Output of a DFT surrogate for known or invented materials (not first-principles results):

Calculations on MoMg2Pt (space group I4_1md) with ML-r2SCAN yield a SOC-corrected formation energy of -0.30 eV/atom.